Estimates for ideal, clean interfaces

Compound	Theory	W_sep [J/m2]
P63/mmc Hf(10-11) on P4/mbm V3B2(201)	ML-r2SCAN+rVV10	4.58